Machine-learning estimates for possibly hypothetical materials

* C7H7ICoGe2O4 in #15: ML-r²SCAN+rVV10 estimated volumetric deformation potential of the energy gap 0.48 eV
* IrMnGdO6 in #149: ML-DFT-r2SCAN bulk modulus 153 GPa
* Ga12In3As in #123: ML-DFT-r2SCAN 550 nm reflectance 86.9 %
* MoSc3N4 in #12: ML-DFT-r2SCAN 450 nm reflectance 27.6 %
* Cu3Al2O10P2 in #2: ML-r²SCAN+U electron DOS mass mde 15.0 m0
* Li2V6ZnMo3 in C2/c: ML-DFT-r2SCAN imaginary part of the dielectric constant due to interband transitions at 2 eV 27.4
* Ca6VLi in #33: ML-r²SCAN+U+rVV10 estimated Eg (direct) 0.52 eV
* Ru2Ni8GaIn in #139: ML-DFT-r2SCAN DOS(EF) 0.77 per eV per atom
* Bi2LaRb3O6 in #164: ML-r²SCAN shifted to the HSE06 gap direct optical absorption onset E_onset at 10 μm⁻¹ 4.46 eV
* Ni3O5Rh in #71: ML-r²SCAN+U atomic volume 10.09 Å³ per atom
* K2Te2O7 in #15: ML-DFT-r2SCAN CB1–CB2 separation 1.28 eV
* Zr4Mg3AuCa2 in #115: ML-DFT-r2SCAN imaginary part of the dielectric constant due to interband transitions at 5 eV 4.60